1. BaCl2·H2O (1 1 2) in Pnma: ML-DFT (r2SCAN) E_surf 0.3 J m⁻²